Machine-learning estimates, not calculations

## copper gallium diselenide (101) grown on strontium yttrium oxide (101)
ML-r2SCAN+rVV10 results
interfacial work of separation: 0.66 J/m²

## barium molybdate (101) grown on wurtzite copper(I) iodide (10-10)
ML-r2SCAN+rVV10 results
interfacial work of separation: 0.37 J/m²

## I4/mmm SrGa4(101) on P6/mmm HfB2(10-11)
ML-r2SCAN+rVV10 results
interfacial work of separation: 2.31 J/m²

## niobium (111) grown on YGe (001)
ML-r2SCAN+rVV10 results
interfacial work of separation: 2.88 J/m²

## scandium dodecaboride (111) grown on ferric oxide (0001)
ML-r2SCAN+rVV10 results
remark: this method failed a lab check: work of separation
interfacial work of separation: 2.38 J/m²

## P6/mmm YSi2(11-20) on Fm-3m Rh2P(111)
ML-r2SCAN+rVV10 results
interfacial work of separation: 2.8 J/m²

## Ba2Nb5O9 (001) grown on ZrPtGe (101)
ML-r2SCAN+rVV10 results
interfacial work of separation: 1.49 J/m²

## gold (100) grown on cesium oxide (10-14)
ML-r2SCAN+rVV10 results
remark: this method failed a lab check: work of separation
interfacial work of separation: 0.74 J/m²

## hafnium dihydride (112) grown on rubidium tetrafluoroaluminate (100)
ML-r2SCAN+rVV10 results
remark: this method failed a lab check: work of separation
interfacial work of separation: 0.8 J/m²

## magnesium (0001) grown on niobium pentoxide (100)
ML-r2SCAN+rVV10 results
remark: this method failed a lab check: work of separation
interfacial work of separation: 1.34 J/m²

## ZrPtGe (001) grown on praseodymium oxytelluride (101)
ML-r2SCAN+rVV10 results
remark: this method failed a lab check: work of separation
interfacial work of separation: 1.35 J/m²

## ditungsten boride (101) grown on calcium titanate (001)
ML-r2SCAN+rVV10 results
remark: this method failed a lab check: work of separation
interfacial work of separation: 2.31 J/m²

## rubidium auride (110) grown on magnesium selenide (100)
ML-r2SCAN+rVV10 results
interfacial work of separation: 0.54 J/m²

## P21/c Pd7Se2(001) on P-4m2 AlGaAs2(100) [zincblende (110)]
ML-r2SCAN+rVV10 results
remark: this method failed a lab check: work of separation
interfacial work of separation: 2.03 J/m²

## thorium oxytelluride (001) grown on zinc telluride (100)
ML-r2SCAN+rVV10 results
interfacial work of separation: 0.47 J/m²

## hafnium dodecaboride (111) grown on barium fluoride (111)
ML-r2SCAN+rVV10 results
remark: this method failed a lab check: work of separation
interfacial work of separation: 0.73 J/m²